# Estimates from a network trained on simulations for possibly hypothetical materials (not calculations)

- amorphous Sb16Te53S31: ML-r²SCAN with HSE06's shift (remark: a learned potential made the glass; this method failed a lab check) estimated E_Tauc 0.7 eV
- a-Zn0.75Sn0.17Ga0.08O1.21: ML-r²SCAN (remark: a learned potential made the glass) low-frequency dielectric constant 13